Surrogate-model predictions

ML-r2SCAN+rVV10 predicts that a film of body-centered cubic Nb (110) on orthorhombic Cu3Sn (001) has a work of separation per unit area of 3.1 J m-2.